These calculated values have been blurred a little, so none is exact

compound; system; functional; result
monoclinic hafnium(IV) oxide; aluminum at the hafnium position adjacent to the copper interstitial (Al_Hf–Cuᵢ); approximate HSE06; binding energy (Al_Hf× + Cuᵢ••• → (Al_Hf–Cuᵢ)•••, energy cost of separating the pair) 0.9 eV
diamond cubic elemental silicon; substitutional germanium dopant adjacent to the chlorine interstitial (Ge_Si–Clᵢ); approximate HSE06; (0/+1) defect level above the top of the valence band 0.82 eV